These calculated values have been blurred a little, so none is exact

1. monoclinic HfO2 [P21/c], nearest-neighbour pair of Nb occupying one Hf site and a single La atom replacing Hf: approximate HSE06 binding energy of the complex formed via La_Hf(0) + Nb_Hf(+1) → La_Hf–Nb_Hf(+1) 0.24 eV